Formula	Symmetry	Theory	Result
ZrCo4As2	P4_2/mnm	ML-DFT (r2SCAN)	estimated band gap 0.0 eV
Chevrel-phase SmMo6S8 (0001)	-	ML-DFT (r2SCAN)	surface energy 0.8 J m-2